Surrogate-model predictions

crystal; method; remark; work of separation [J/m²]
I41md NbAs(101) on Pnma SrGd2O4(100); ML-predicted r2SCAN+rVV10; this method failed a lab check: work of separation; 1.19
P63/mcm Zr5Al3C(0001) on P63/mmc Ru(0001); ML-predicted r2SCAN+rVV10; -; 4.5
V3B4(001) covered by hafnium carbide (100); ML-predicted r2SCAN+rVV10; -; 3.76
LaRu2(100) covered by Ta5N6(10-10); ML-predicted r2SCAN+rVV10; -; 4.08
I4/mmm Pt2Si(101) on R3c Ag3AsSe3(11-20); ML-predicted r2SCAN+rVV10; this method failed a lab check: work of separation; 1.35
trimolybdenum silicide (110) covered by Nb3Al2C(100); ML-predicted r2SCAN+rVV10; -; 4.59
Ge2As2Te5(0001) covered by silver(100); ML-predicted r2SCAN+rVV10; this method failed a lab check: work of separation; 1
Ba2ZnSb2(010) covered by PdCoO2(01-15); ML-predicted r2SCAN+rVV10; this method failed a lab check: work of separation; 1.89
monoclinic bismuth vanadate (010) covered by chromium triiodide (0001); ML-predicted r2SCAN+rVV10; -; 0.25
Pnma ZrGe(010) on P213 CoSi(100); ML-predicted r2SCAN+rVV10; -; 2.95
calcium fluoride (111) covered by RbPrSe2(10-11); ML-predicted r2SCAN+rVV10; -; 0.27
praseodymium oxysulfide (0001) covered by YRh2(111); ML-predicted r2SCAN+rVV10; this method failed a lab check: work of separation; 1.61
gadolinium stannate (110) covered by lanthanum hafnate (110); ML-predicted r2SCAN+rVV10; -; 2.45
P6/mmm NbAu2(10-10) on P4mm BaTiO3(100); ML-predicted r2SCAN+rVV10; this method failed a lab check: work of separation; 3.27
platinum(II) sulfide (112) covered by dicalcium silicide (011); ML-predicted r2SCAN+rVV10; -; 2.58
V2MoO8(010) covered by Hf3Ge2(110); ML-predicted r2SCAN+rVV10; this method failed a lab check: work of separation; 3.42
niobium pentoxide (111) covered by MgCu2(110); ML-predicted r2SCAN+rVV10; this method failed a lab check: work of separation; 1.74
Pnma YCuS2(100) on Pm-3m BaZrO3(100); ML-predicted r2SCAN+rVV10; -; 0.86
bismuth telluride (0001) covered by cadmium telluride (111)A; ML-predicted r2SCAN+rVV10; -; 0.34
titanium digermanide (010) covered by zirconium dihydride (101); ML-predicted r2SCAN+rVV10; -; 1.92
zirconium(0001) covered by indium bismuthide (102); ML-predicted r2SCAN+rVV10; -; 2.28
P42/mnm RuO2(110) on Pnma Nb2C(100); ML-predicted r2SCAN+rVV10; -; 4.01
ZrRu(100) covered by Hf3Ge2(110); ML-predicted r2SCAN+rVV10; -; 5.19
palladium diantimonide (110) covered by tantalum disilicide (10-10); ML-predicted r2SCAN+rVV10; -; 2.59